Values estimated by a neural network for materials that may not exist (not first-principles results).

In3AlAs3PCl18F6(103) surface (space group P-1), from the bulk band edges by ML-r2SCAN+U -> EA 4.25 eV
ZnMg2N2(101) surface (space group I4/mmm), from the bulk band edges by ML-r2SCAN -> EA 2.76 eV
Sr5Ge3O11(011) surface (space group P-1), from the bulk band edges by ML-r2SCAN -> EA 1.16 eV
BaSr3Pd2O6 (space group Pmm2), (010) surface, from the bulk band edges by ML-r2SCAN -> EA 1.76 eV
FeF3(11-20) surface (space group R-3c), from the bulk band edges by ML-HSE06 -> EA 6.78 eV
CoCd2AgS4(001) surface (space group I-42m), from the bulk band edges by ML-HSE06 -> EA 4.69 eV
YSr2SbS6(10-2) surface (space group P21/c), from the bulk band edges by ML-HSE06 -> EA 4.46 eV
Ca2Ge3O8(010) surface (space group C2/m), from the bulk band edges by ML-r2SCAN -> EA 2.98 eV
Ag5Ca2Sr3P5O20(10-3) surface (space group P21), from the bulk band edges by ML-HSE06 -> EA 2.71 eV
Au3Rb3Sb2(0001) surface (space group R-3m), from the bulk band edges by ML-r2SCAN+rVV10 -> EA 1.69 eV
LiLaBaSe3(121) surface (space group Pnma), from the bulk band edges by ML-r2SCAN+rVV10 -> EA 3.28 eV
Cd4TeSe3(10-116) surface (space group R3m), from the bulk band edges by ML-HSE06 -> EA 4.76 eV
Sc2GeO4Se (space group Pbcm), (100) surface, from the bulk band edges by ML-r2SCAN -> EA 3.62 eV
NbAc3O7(101) surface (space group Cmcm), from the bulk band edges by ML-r2SCAN -> EA 2.45 eV
MoB6O12(0001) surface (space group R-3), from the bulk band edges by ML-r2SCAN -> EA 5.28 eV
BTaO4(010) surface (space group C2/m), from the bulk band edges by ML-r2SCAN -> EA 3.54 eV